* tetragonal AlBLi2Te4 (I-4, tetragonal), (101) facet, from the bulk band edges: ML-r²SCAN electron affinity 3.42 eV
* trigonal Hf6N (P-31m, trigonal): ML-r²SCAN vibrational free energy (200 K) 5.6 meV/atom
* orthorhombic AlGd3O6 (Cmc21, orthorhombic): ML-HSE lead of parallel spins over the best other order -2 meV per magnetic atom
* tetragonal GePt3Sm (I4/mmm, tetragonal): ML-r²SCAN absorption of a small sphere in water (700 to 1350 nm) 4.58 μm²/μm³
* tetragonal As2BiLaO8 (P42/nmc, tetragonal): ML-r²SCAN electron mass (in the ab plane) 0.69 m_e
* tetragonal GaHf4IrSc (P4/mmm, tetragonal): ML-r²SCAN estimated band gap with spin-orbit coupling 0.00 eV
* monoclinic Ag12Ir4Sr (Cm, monoclinic): ML-r2SCAN+rVV10 Debye temperature 229 K
* tetragonal Mn2Ni9Pt (P4/mmm, tetragonal): ML-r²SCAN elastic constant (C13) 156 GPa
* tetragonal Bi3V5 (I4/mcm, tetragonal), (100) facet: ML-r²SCAN tensile surface stress averaged over directions 0.70 N/m
* LaPtSb (P63mc): ML-r²SCAN mean sound speed 2.13 km/s
* Cu4ZrS4 (I-42m): ML-r2SCAN+rVV10 and r2SCAN largest shear thickness coupling k2 0.4 %
* tetragonal Au2Rh4Sn3Y (P-4m2, tetragonal): ML-r²SCAN estimated band gap with spin-orbit coupling 0.00 eV